Surrogate-model predictions

ML-estimated HSE06 run on β-Ga2O3 (C2/m), I on O's site next to S on O's site (remark: shallow levels aren't counted) finished: thermodynamic +3/+1 level above the valence band = 1.42 eV
ML-HSE06 run on diamond cubic Si, P_Si-Cu_i pair (remark: shallow levels aren't counted) finished: +2/+1 thermodynamic level (from VBM) = 0.53 eV
estimated HSE06 run on wurtzite GaN, Be at a site normally held by Ga directly beside Sr occupying one Ga site (remark: shallow levels aren't counted) finished: thermodynamic -1/-2 level above the valence band = 1.58 eV
estimated HSE06 run on wurtzite BeO (P63mc), Ga-on-Be substitution paired with Se on the O sublattice at nearest-neighbour distance (remark: shallow levels aren't counted) finished: transition level for +1/-1 relative to the VBM = 6.9 eV